Calculated results with some random noise added

Sr on Hf's site next to Ta on Hf's site in monoclinic HfO2 [P21/c] was studied in approximate HSE06 (remark: the host may rearrange around Sr_Hf–Ta_Hf(+1)), where its ε(+1/0) − E_V equals 1.04 eV.
O on the C site in 3C-SiC was studied in approximate HSE06, where its thermodynamic +1/0 level above the valence band equals 2.48 eV.
The Ca_Al-Sc_Al complex in wurtzite AlN was studied in approximate HSE06, where its transition level above valence band (0/-1) equals 0.78 eV.